The (100) surface of TiCoIr2 [Amm2] was studied in ML-r2SCAN, where its r²SCAN adsorption energy of H equals -0.89 eV. the type-II clathrate CsNa2Si17(100) surface was studied in ML-RPBE, where its RPBE adsorption energy of C equals 2.81 eV. the monoclinic V5W2Mo4(20-1) surface [C2/m] was studied in ML-RPBE, where its RPBE adsorption energy of H equals -0.76 eV. Within ML-r2SCAN, the tetragonal In2SnSe(110) surface [I-42d] is found to have a CO adsorption energy (r2SCAN) of -0.31 eV. the hexagonal LaPd4Cu(10-10) surface [P-6m2] was studied in ML-r2SCAN, where its OOH adsorption energy (r2SCAN) equals 1.93 eV. the cubic Ru3Pd(111) surface [Pm-3m] was studied in ML-RPBE, where its RPBE adsorption energy of H equals -0.46 eV. the tetragonal Sc2ZrC4(111) surface [P4/mmm] was studied in an ML model of the study of adsorption in HSE06+D4 (starting from r2SCAN+rVV10's structures), where its energy of adsorption of oxygen from D4-corrected HSE06 equals -2.15 eV. Within ML-RPBE, the (110) surface of ZrCoSb [F-43m] is found to have a RPBE adsorption energy of H of -1.01 eV. Within an ML model of the study of adsorption in HSE06+D4 (starting from r2SCAN's structures), the orthorhombic LaRh2(001) surface [Pnma] is found to have an energy of adsorption of sulfur from D4-corrected HSE06 of -2.98 eV. Within ML-RPBE, the tetragonal CrGa3(112) surface [I4/mmm] is found to have a RPBE E_ad(CO) of -1.04 eV. Within ML-RPBE, the (0001) surface of Nd4Zr3O12 [P-6m2] is found to have a RPBE adsorption energy of O of 2.59 eV. Within ML-RPBE, the (0001) surface of NiTe2 [P-3m1] is found to have a RPBE adsorption energy of O of 1.94 eV. Within ML-BEEF-vdW, on RPBE's structures, the monoclinic Ca3ZnGe2(10-2) surface [P2_1/c] is found to have a CO adsorption energy (BEEF-vdW) of -0.81 eV. Within ML-RPBE, the orthorhombic Fe2Co3NiGaSi(010) surface [Pmn2_1] is found to have a RPBE adsorption energy of O of 0.04 eV. the orthorhombic HfV2Fe(132) surface [Cmcm] was studied in ML-BEEF-vdW, on RPBE's structures, where its BEEF-vdW nitrogen adsorption energy E_ads equals -2.64 eV. the tetragonal Fe3CuAl4(001) surface [P4/mmm] was studied in ML-BEEF-vdW, on RPBE's structures, where its BEEF-vdW hydrogen adsorption energy E_ads equals -0.34 eV.